Machine-learning estimates, not calculations

crystal & method & remark & work of separation [J m⁻²] \\
\hline
YbHg(110) with a Ti$_{2}$AlC(0001) overlayer & ML-r2SCAN+rVV10 & - & 2.8 \\
CoPt(001) with a V$_{2}$AlC(10$\bar{1}$0) overlayer & ML-r2SCAN+rVV10 & - & 3.3 \\
AuI(001) with a Ti(0001) overlayer & ML-r2SCAN+rVV10 & this method failed a lab check: work of separation & 1.5 \\
Cr(110) coating on LaGaO$_{3}$(100) & ML-r2SCAN+rVV10 & this method failed a lab check: a work of adhesion's change between two substrates & 2.5 \\
Er$_{2}$O$_{2}$Se(0001) with a Ni$_{2}$In$_{3}$(10$\bar{1}$0) overlayer & ML-r2SCAN+rVV10 & this method failed a lab check: work of separation & 1 \\
RhTe(10$\bar{1}$0) with a ZrPtGe(100) overlayer & ML-r2SCAN+rVV10 & - & 3 \\
Ru$_{2}$Si(001) with a TiGe$_{2}$(111) overlayer & ML-r2SCAN+rVV10 & - & 3.7 \\
SrTiO$_{3}$(110) with a ScRh$_{3}$(110) overlayer & ML-r2SCAN+rVV10 & this method failed a lab check: work of separation & 1.8 \\
Sr(111) coating on TiO2-terminated BaTiO$_{3}$(001) & ML-r2SCAN+rVV10 & this method failed a lab check: a work of adhesion's change between two substrates & 2.3 \\
CuS(0001) with a WP$_{2}$(010) overlayer & ML-r2SCAN+rVV10 & - & 1.2 \\
InN(0001)A with a Pd$_{3}$P$_{2}$S$_{8}$(0001) overlayer & ML-r2SCAN+rVV10 & - & 0.6 \\
F-43m ZnSe(110) on R-3m RbLaSe2(10-14) & ML-r2SCAN+rVV10 & - & 0.3 \\
In(110) with a LiZn(100) overlayer & ML-r2SCAN+rVV10 & - & 1.5 \\
BiOF(001) with a Mo$_{2}$GaC(0001) overlayer & ML-r2SCAN+rVV10 & this method failed a lab check: work of separation & 1.3 \\
Zr$_{3}$AlN(021) with an Ag$_{2}$F(10$\bar{1}$0) overlayer & ML-r2SCAN+rVV10 & - & 3.5 \\
KCl(110) with a CrSi$_{2}$(10$\bar{1}$0) overlayer & ML-r2SCAN+rVV10 & - & 1.1 \\
RbI(100) with a HfSi$_{2}$(001) overlayer & ML-r2SCAN+rVV10 & this method failed a lab check: work of separation & 0.4 \\
monoclinic MoO$_{2}$(100) with a Ta$_{5}$Ge$_{3}$(101) overlayer & ML-r2SCAN+rVV10 & - & 2.6 \\
NaCl-type NdTe(100) on tetragonal Cu2ZnGeS4(110) & ML-r2SCAN+rVV10 & this method failed a lab check: work of separation & 0.9 \\
BaTe$_{2}$(112) with a NbAs$_{2}$(20$\bar{1}$) overlayer & ML-r2SCAN+rVV10 & this method failed a lab check: work of separation & 1 \\
Cr$_{3}$C$_{2}$(101) with a BaNb$_{4}$O$_{6}$(100) overlayer & ML-r2SCAN+rVV10 & - & 3.6 \\
P63/mmc V2GaC(0001) on Pm-3m CuAu3(111) & ML-r2SCAN+rVV10 & - & 4.5 \\
SnSe$_{2}$(0001) with a Li$_{2}$O(111) overlayer & ML-r2SCAN+rVV10 & - & 0.3 \\
SrF$_{2}$(111) with a Zr$_{3}$GeO$_{8}$(001) overlayer & ML-r2SCAN+rVV10 & - & 1.1 \\
P63/mmc Os(10-11) on P-3m1 Ti2O(01-11) & ML-r2SCAN+rVV10 & - & 5.2 \\
CaZrO$_{3}$(010) with a LaLuO$_{3}$(100) overlayer & ML-r2SCAN+rVV10 & - & 1.5 \\
Fm-3m YH2(111) on Im-3m K(111) & ML-r2SCAN+rVV10 & - & 0.4 \\
P63/mmc Hf(0001) on R-3c GaBO3(10-14) & ML-r2SCAN+rVV10 & this method failed a lab check: work of separation & 2.7 \\
Cu$_{3}$Sn(100) with a Ti$_{3}$Al(0001) overlayer & ML-r2SCAN+rVV10 & - & 3.6 \\
ZrRu(100) with a Hf(10$\bar{1}$0) overlayer & ML-r2SCAN+rVV10 & - & 5.6 \\
Sr$_{3}$SiO(100) with a Ta$_{3}$Al$_{2}$C(110) overlayer & ML-r2SCAN+rVV10 & this method failed a lab check: work of separation & 2 \\
CdZnTe$_{2}$(100) [zincblende (110)] with a tetragonal MoO$_{2}$(100) overlayer & ML-r2SCAN+rVV10 & this method failed a lab check: work of separation & 0.3 \\